Estimates, from a fitted model

Columns: ML-estimated bandgap [electronvolts]; ML-estimated Debye temperature [kelvin]; ML-estimated bulk modulus [gigapascals]; ML-estimated thermal conductivity κ [W/(m K)]
Tl₀.₉₅Cu₀.₀₅AgSe₂ 0.81 149 43.0 0.67
NaInAs2Br4O15 4.16 247 26.3 1.33
KRb₀.₀₁Na₀.₉₉SnF₆ 6.94 268 26.1 2.10
triclinic In₂SrSiSe₆ (P1) 2.34 198 35.6 0.58
Eu₄C₂Cs₀.₀₈N₃.₉₂F₅ 2.53 289 63 2.59
Sr₃Yb₂SeO₅ 3.21 326 94 2.88
monoclinic AsH₉PtC₃F₂ (P2₁/c) 3.64 218 13.5 1.65
LiZnAl₃H₁₂ 5.29 409 16.3 3.58
Dy₂₁Cs₆BrO₃₄ 5.00 328 103 1.73
Zn₀.₀₄Ga₀.₉₅Sb₀.₉₆Te₀.₀₅ 0.75 263 56 11.1
Nd₃Ge₂O₈Cl 4.83 383 113 2.25
Nb₂BaSiSb₂O₁₁ 3.22 390 75 1.38
Mg₀.₀₄SZn₀.₉₆ 3.66 342 76 10.4
K2Zn0.8Fe0.2O2 (P21/c) 2.52 292 47.2 1.48
Ba0.8Sr0.2BiClO2 3.57 204 41.1 1.07
SiHg2Se4 1.61 170 40.9 0.62